Q: What does ML-r²SCAN+rVV10 with HSE06 band edges give for the interface between Ni(111) and BeO(10−10)?
A: The Schottky barrier Φ$_{n}$ is 5.39 eV.

Q: What does ML-r²SCAN+rVV10 with HSE06 band edges give for the interface between Ga(010) and BiOCl(001)?
A: The Schottky barrier Φ$_{n}$ is 0.15 eV.

Q: What does ML-r²SCAN+rVV10 with HSE06 band edges give for the interface between CuPd(110) and K-terminated KMgF$_{3}$(001)?
A: The Schottky barrier Φ$_{n}$ is 5.57 eV.

Q: What does ML-r²SCAN+rVV10 with HSE06 band edges give for the interface between CuAu(101) and La$_{2}$SiO$_{5}$(100)?
A: The Schottky barrier Φ$_{n}$ is 3.19 eV.

Task: estimate the ML-r²SCAN+rVV10 with HSE06 band edges result for the interface between Mo(110) and KCl(110).
Answer: Schottky barrier Φ$_{n}$ 1.83 eV

Task: estimate the ML-r²SCAN+rVV10 with HSE06 band edges result for Co(0001) on LiCl(110) (rock salt structure).
Answer: Schottky barrier Φ$_{n}$ 3.67 eV

Task: estimate the ML-r²SCAN+rVV10 with HSE06 band edges result for Pd(001) on Li2O(111) (antifluorite structure).
Answer: Schottky barrier Φ$_{n}$ 4.75 eV

Q: What does ML-r²SCAN+rVV10 with HSE06 band edges give for the interface between Cd(0001) and YAlO$_{3}$(010)?
A: The Schottky barrier Φ$_{n}$ is 3.53 eV.

Q: What does ML-r²SCAN+rVV10 with HSE06 band edges give for the interface between Fe(110) and CaO(110)?
A: The Schottky barrier Φ$_{n}$ is 1.79 eV.

Task: estimate the ML-r²SCAN+rVV10 with HSE06 band edges result for the interface between NiAl(110) and corundum-type Al$_{2}$O$_{3}$(01−12).
Answer: Schottky barrier Φ$_{n}$ 3.91 eV

Task: estimate the ML-r²SCAN+rVV10 with HSE06 band edges result for the interface between Cd(0001) and GaN(11−20).
Answer: Schottky barrier Φ$_{n}$ 1.11 eV

Task: estimate the ML-r²SCAN+rVV10 with HSE06 band edges result for CoAl(110) on Li3PO4(010) (lithiophosphate structure).
Answer: Schottky barrier Φ$_{n}$ 4.24 eV